Task: estimate the ML-HSE06 result for orthorhombic MgTe13H30C22O3 in P21212, No. 18.
Answer: estimated E_g 1.18 eV

Task: estimate the ML-r²SCAN+rVV10 result for the (013) orthorhombic Ho2TeS2 surface in Fddd, No. 70.
Answer: γ_surf 0.63 J/m²